{"formula": "zinc selenide", "sg": "No. 216", "case": "Se–Zn antisite pair, charge: 0", "xc": "ML-r2SCAN+rVV10", "energy to exchange two nearby atoms [eV]": 6.3}
{"formula": "amorphous Si50Y39B11 oxynitride with 51% N", "xc": "ML-r2SCAN with HSE06's shift", "remark": "a learned potential made the glass; this method failed a lab check", "estimated Tauc gap [eV]": 4.3}
{"formula": "body-centered cubic barium", "case": "La as a dilute alloying solute", "xc": "ML-r2SCAN meta-GGA", "heat of solution from its element [eV]": 0.7}
{"formula": "Zn0.875Cd0.125Se/AlAs on Al0.375Ga0.625As(001)", "xc": "ML-HSE06 + spin-orbit coupling", "remark": "this method failed a lab check", "electron barrier from the first layer into the second [eV]": 0.3}
{"formula": "Ga2Sn8GeSbBr11", "sg": "P-1", "case": "(201) surface", "xc": "ML-r2SCAN meta-GGA", "ionization energy [eV]": 5.3}
{"formula": "SnCuO2", "sg": "No. 10", "xc": "ML-HSE06 hybrid DFT", "estimated band gap [eV]": 1.3}
{"formula": "Pt(001) on KBr(001) (rock salt structure)", "xc": "ML-r2SCAN+rVV10", "remark": "this method failed a lab check", "work of separation [J/m²]": 0.6}
{"formula": "AcFe3O6", "sg": "C2/m", "xc": "ML-HSE06 hybrid DFT", "estimated band gap [eV]": 3.3}
{"formula": "Zn9NiO10(11-20)", "sg": "No. 160", "xc": "ML-r2SCAN+U+rVV10", "ionization energy [eV]": 5.7}
{"formula": "amorphous Hf0.57Si0.35Ca0.08O1.92", "xc": "ML-r2SCAN+rVV10", "remark": "a learned potential made the glass", "Young's modulus [GPa]": 105}
{"formula": "amorphous Al44Ti35Ni21 oxide", "xc": "ML-r2SCAN meta-GGA", "remark": "a learned potential made the glass", "static dielectric constant": 15}
{"formula": "amorphous Ge27Si73", "xc": "ML-HSE06 hybrid DFT", "remark": "a learned potential made the glass", "estimated gap without tail states [eV]": 2.0}